Approximate values from a learned model (not calculations)

ML-r2SCAN gives Ba6Ca3Y3Al8Ga16 (space group R3m, rhombohedral) a width of the hyperbolic region of 0.00 eV. ML-r2SCAN gives Hf4Ru2PdGa (space group R-3m, rhombohedral) a width of the hyperbolic region of 0.00 eV. ML-r2SCAN gives La3S4 (space group Cmmm, orthorhombic) a width of the hyperbolic region of 0.10 eV. ML-r2SCAN predicts that Zr6Au5 (space group Ibam, orthorhombic) has a width of the hyperbolic region of 0.00 eV. ML-r2SCAN predicts that Ba3Sn3N4 (space group P21, monoclinic) has a width of the hyperbolic region of 0.27 eV. ML-r2SCAN gives ScAg2PdB (space group P4/mmm) a width of the hyperbolic region of 0.00 eV. ML-r2SCAN predicts that YMg11In (space group C2/m) has a width of the hyperbolic region of 0.00 eV. ML-r2SCAN gives In3Ag8Sn (space group P3m1, trigonal) a width of the hyperbolic region of 0.00 eV.